Calculated results with some random noise added

According to approximate HSE, the S_N–Li_Ga center in GaN (gallium(III) nitride) has a pairing energy (positive means attraction) for (Li_Ga-S_N)^{+} formed from Li_Ga^{0} + S_N^{+} of 1.31 eV.
According to approximate HSE, the Al_Si–Al_Si center in beta-silicon nitride has a pairing energy (positive means attraction) for neutral pair from neutral constituents of 0.45 eV.
At the approximate HSE level, the La_Hf–C_O center in baddeleyite-type hafnia shows a pairing energy (positive means attraction) for (C_O-La_Hf)^{-} formed from C_O^{0} + La_Hf^{-} of 0.21 eV.
At the approximate HSE level, the V_C–Al_Si center in 3C-silicon carbide shows a pairing energy (positive means attraction) for (Al_Si-V_C)^{+} formed from Al_Si^{-} + V_C^{2+} of 1.36 eV.
According to approximate HSE, the H_i–C_i center in Si (silicon) has a pairing energy (positive means attraction) for (C_i-H_i)^{0} formed from C_i^{0} + H_i^{0} of 2.83 eV.
According to approximate HSE, the H_i–V_Ti center in tetragonal STO (No. 140) (remark: sensitive to the host's soft mode; the perfect host can distort, which the reference lacks; v_Ti can rearrange into a lower defect) has a pairing energy (positive means attraction) for (V_Ti-H_i)^{3-} formed from V_Ti^{4-} + H_i^{+} of 1.36 eV.
At the approximate HSE level, the H_i–O_N center in AlN (aluminum nitride) shows a pairing energy (positive means attraction) for (O_N-H_i)^{2+} formed from O_N^{+} + H_i^{+} of -0.87 eV.
At the approximate HSE level, the Ge_Ga–Cl_O center in monoclinic gallium(III) oxide shows a pairing energy (positive means attraction) for Fermi level at the host's own trapped hole's level of -1.08 eV.
According to approximate HSE, the Cl_O–Cl_O center in Cu2O (copper(I) oxide) (No. 224) has a pairing energy (positive means attraction) for Fermi energy at the valence band edge of 0.13 eV.
According to approximate HSE, Ge on Al's site next to Ge on Al's site in α-Al2O3 (R-3c) has a pairing energy (positive means attraction) for (Ge_Al-Ge_Al)^{2+} formed from Ge_Al^{+} + Ge_Al^{+} of -0.21 eV.
According to approximate HSE, the V_Sc–N_O center in cubic scandia has a pairing energy (positive means attraction) for (N_O-V_Sc)^{4-} formed from N_O^{-} + V_Sc^{3-} of -1.27 eV.
At the approximate HSE level, the Y_Ge–Al_Ge center in alpha-quartz germania (remark: Al_Ge–Y_Ge can rearrange into a lower defect; the host may rearrange around Al_Ge–Y_Ge(+2); Y_Ge can rearrange into a lower defect; the host may rearrange around Y_Ge(+2); a lower state of Y_Ge(+2) may be missing) shows a pairing energy (positive means attraction) for Fermi level at the host's own trapped hole's level of 0.53 eV.
At the approximate HSE level, Al on La's site next to interstitial O in hexagonal La2O3 (P-3m1) shows a pairing energy (positive means attraction) for Fermi energy at mid-gap of 0.61 eV.
At the approximate HSE level, the C_O–C_O center in ordered Hf0.5Zr0.5O2 (No. 7) (ordered alloy) (remark: a level of C_O–C_O may be missing) shows a pairing energy (positive means attraction) for (C_O-C_O)^{2+} formed from C_O^{0} + C_O^{2+} of 5.47 eV.
According to approximate HSE, the F_i–La_Zr center in monoclinic zirconium dioxide (No. 14) (remark: the host may rearrange around La_Zr–F_i(0); the host may rearrange around F_i(0); F_i can rearrange into a lower defect) has a pairing energy (positive means attraction) for (La_Zr-F_i)^{0} formed from La_Zr^{0} + F_i^{0} of 2.52 eV.
According to approximate HSE, the Sn_In–N_P center in InP (indium(III) phosphide) has a pairing energy (positive means attraction) for (N_P-Sn_In)^{+} formed from N_P^{0} + Sn_In^{+} of -0.08 eV.
At the approximate HSE level, the Si_As–C_As center in cubic boron arsenide (No. 216) shows a pairing energy (positive means attraction) for Fermi energy at the conduction band edge of -0.31 eV.
According to approximate HSE, Cu on Zn's site next to interstitial H in wurtzite ZnO (P63mc) has a pairing energy (positive means attraction) for (Cu_Zn-H_i)^{+} formed from Cu_Zn^{0} + H_i^{+} of 0.76 eV.
According to approximate HSE, the V_C–Be_C center in cubic diamond (carbon) (remark: Be_C–v_C(-3) may not be converged) has a pairing energy (positive means attraction) for (Be_C-V_C)^{3-} formed from Be_C^{2-} + V_C^{-} of 1.49 eV.
According to approximate HSE, F on S's site next to a vacancy of Mo in 2H-MoS2 (P63/mmc) has a pairing energy (positive means attraction) for (F_S-V_Mo)^{2-} formed from F_S^{0} + V_Mo^{2-} of 2.3 eV.
At the approximate HSE level, the N_O–N_O center in α-quartz silicon dioxide (remark: the host may rearrange around N_O–N_O(0); N_O–N_O(0) may not be converged) shows a pairing energy (positive means attraction) for Fermi energy at mid-gap of 1.12 eV.
According to approximate HSE, In on Ge's site next to Si on Ge's site in diamond-cubic Ge (Fd-3m) has a pairing energy (positive means attraction) for Fermi energy at the valence band edge of 0.37 eV.
According to approximate HSE, the P_Si–B_Si center in hafnon (hafnium orthosilicate) has a pairing energy (positive means attraction) for neutral pair from neutral constituents of 5.6 eV.
At the approximate HSE level, the Sn_In–Si_In center in CuAu-type In0.5Ga0.5As (ordered alloy) shows a pairing energy (positive means attraction) for Fermi energy at mid-gap of -0.28 eV.
At the approximate HSE level, the F_i–F_i center in α-calcium fluoride (remark: the host may rearrange around F_i(+1)) shows a pairing energy (positive means attraction) for (F_i-F_i)^{+} formed from F_i^{0} + F_i^{+} of 0.59 eV.
At the approximate HSE level, Nb on W's site next to a vacancy of S in 2H-WS2 (P63/mmc) shows a pairing energy (positive means attraction) for Fermi energy at the conduction band edge of -0.26 eV.
According to approximate HSE, the Sb_Sn–Ga_Sn center in rutile stannic oxide (No. 136) has a pairing energy (positive means attraction) for (Ga_Sn-Sb_Sn)^{2+} formed from Ga_Sn^{+} + Sb_Sn^{+} of -0.5 eV.
At the approximate HSE level, In on Sn's site next to a vacancy of Sn in α-SnO (P4/nmm) shows a pairing energy (positive means attraction) for (In_Sn-V_Sn)^{-} formed from In_Sn^{-} + V_Sn^{2-} + 2 h⁺ of 0.46 eV.
At the approximate HSE level, the N_Se–Cl_Se center in ZnSe (zinc(II) selenide) shows a pairing energy (positive means attraction) for Fermi energy at mid-gap of 0.47 eV.
At the approximate HSE level, the In_Ga–Be_Ga center in GaAs (gallium(III) arsenide) shows a pairing energy (positive means attraction) for Fermi energy at mid-gap of -0.04 eV.
According to approximate HSE, the V_As–Si_Al center in AlAs (aluminum arsenide) (remark: Si_Al–v_As can rearrange into a lower defect) has a pairing energy (positive means attraction) for neutral pair from neutral constituents of 1.71 eV.
According to approximate HSE, the Y_Zr–P_Si center in zircon-type ZrSiO4 has a pairing energy (positive means attraction) for (P_Si-Y_Zr)^{2-} formed from P_Si^{-} + Y_Zr^{-} of 0.16 eV.